| formula | method | valence band step from BaMg₂Sb₂ to MgO [eV] |
|---|---|---|
| MgO (100)/BaMg₂Sb₂ (0001), lattice match 2 | ML-r²SCAN+rVV10 with HSE06 band edges | -3.3 |